IrAsTe (Pmn2₁, #31), S incorporated on the Te sublattice, under the most favorable growth conditions for the defect by ML-r2SCAN with HSE06 band edges (remark: further charges may be stable) => ΔHf (EF = E_VBM + Eg/2) 0.3 eV
HgCd2Te2Se (Cmc21), K on Cd's site, in the growth that favours it most by ML-r2SCAN+rVV10 with HSE06 band edges (remark: further charges may be stable) => ΔHf (EF = E_VBM + Eg/2) 1.4 eV